At the ML-RPBE level, the (132) surface of Ta3Re2B2 (space group Cmmm) shows a RPBE E_ad(CO) of -2.26 eV.

At the ML model of the study of adsorption in HSE06 (starting from r2SCAN's structures) level, the (210) surface of ZrNiGe (space group Pnma) shows a ΔE_ads(OH) at the HSE06 level of -1.18 eV.